# Surrogate-model predictions for possibly hypothetical materials

ML-r²SCAN predicts that monoclinic Ga₂AlCrS₆ [No. 15] has a vibrational free energy F_vib at T = 100 K of 43.4 meV/atom.

ML-r²SCAN+rVV10 gives amorphous (Y₂O₃)₀.₇₆(Al₂O₃)₀.₂₄ (remark: a learned potential made the glass) a ⟨CN_cation⟩ of 5.79.

ML-r²SCAN predicts that triclinic LaAcO₂(O₂) [No. 2] (at a temperature of 300 K) has a frequency at 50% cumulative lattice thermal conductivity of 52.4 cm⁻¹.

ML-r²SCAN+rVV10 with HSE06 band edges predicts that N on S's site in TiS3 [P21/m] (in the growth that favours it most) (remark: further charges may be stable) has a formation energy at the VBM for charge state 0 of 2.61 eV.

ML-r²SCAN gives orthorhombic Ti₆FeNi₅ [No. 71] a resistivity–mean free path product (ρλ) of 10.7 ×10⁻¹⁶ Ω m².

ML-r²SCAN gives tetragonal NbPtNiIr₂ [No. 119] an Im ε_inter at ħω = 0.5 eV of 74.

ML-r²SCAN with HSE06 band edges predicts that a N atom occupying a Se lattice site in kesterite Ag₂ZnSiSe₄ (in the growth regime where the defect forms most readily) (remark: further charges may be stable) has a formation energy at the VBM for charge state +1 of 3.95 eV.

ML-HSE06 predicts that trigonal Cs₂LiVNiF₁₀ [No. 143] has a birefringence of 0.015.

ML-r²SCAN predicts that tetragonal ordered Mg₀.₈Zn₀.₂Pd [No. 123] has an optical reflectivity R at 650 nm of 69.1 %.

ML-r²SCAN+rVV10 with HSE06 band edges predicts that hexagonal MoSe₂(0001) covered by orthorhombic Cu₂CdSiS₄(110) has a conduction band discontinuity ΔEc (positive if higher in Cu₂CdSiS₄) of 0.98 eV.

ML-r²SCAN predicts that monoclinic Pd₅Au₄ [No. 12] has a −ε′/ε″ (633 nm) of 0.57.

ML-r²SCAN gives orthorhombic Al₆Hg₃Te₂S₁₀ [No. 31] a predicted electronic band gap Eg with SOC included of 1.84 eV.